Within ML-HSE06 + spin-orbit coupling, InGaP (18.75% In)/AlGaAs (25% Al) grown on InP(001) (remark: this method failed a lab check) is found to have a hole barrier from the first layer into the second of -0.1 eV. Within ML-HSE06 + spin-orbit coupling, gallium arsenide/ZnSeTe (18.75% Te) grown on GaP(001) (remark: this method failed a lab check) is found to have a hole barrier from the first layer into the second of 0.6 eV. SiGe (75% Ge)/InAlAs (43.75% In) grown on InP(001) was studied in ML-HSE06 + spin-orbit coupling (remark: this method failed a lab check), where its hole barrier from the first layer into the second equals 0.8 eV. Within ML-HSE06 + spin-orbit coupling, InAsP (37.5% P)/Zn0.8125Cd0.125Mg0.0625Te grown on InP(001) (remark: this method failed a lab check) is found to have a hole barrier from the first layer into the second of -0.2 eV. Within ML-HSE06 + spin-orbit coupling, In0.375Al0.625As/AlAs0.5Sb0.5 on In0.125Al0.875Sb(001) (remark: this method failed a lab check) is found to have a hole barrier from the first layer into the second of -0.1 eV. magnesium sulfide/Zn0.5625Cd0.4375S0.6875Se0.3125 grown on Ge(110) was studied in ML-HSE06 + spin-orbit coupling (remark: this method failed a lab check), where its hole barrier from the first layer into the second equals -1.3 eV. In0.375Ga0.625As0.0625Sb0.9375/Al0.5Ga0.5Sb on InP(110) was studied in ML-HSE06 + spin-orbit coupling (remark: this method failed a lab check), where its hole barrier from the first layer into the second equals 0.3 eV. Within ML-HSE06 + spin-orbit coupling, Zn0.75Cd0.25S0.625Te0.375/HgMgS (68.75% Hg) grown on InP(001) (remark: this method failed a lab check) is found to have a hole barrier from the first layer into the second of 0.6 eV. In0.5625Ga0.4375As0.0625P0.9375/GaAsP (56.25% P) grown on GaAs(110) was studied in ML-HSE06 + spin-orbit coupling (remark: this method failed a lab check), where its hole barrier from the first layer into the second equals -0.2 eV. Within ML-HSE06 + spin-orbit coupling, In0.625Al0.375As0.9375P0.0625/In0.8125Al0.1875As on InP(001) (remark: this method failed a lab check) is found to have a hole barrier from the first layer into the second of -0.2 eV. Within ML-HSE06 + spin-orbit coupling, ZnSTe (50% Te)/In0.125Ga0.875As0.8125P0.1875 grown on GaAs(001) (remark: this method failed a lab check) is found to have a hole barrier from the first layer into the second of -0.3 eV. Within ML-HSE06 + spin-orbit coupling, InAsP (56.25% P)/InAlAs (43.75% In) grown on GaSb(001) (remark: this method failed a lab check) is found to have a hole barrier from the first layer into the second of 0.0 eV.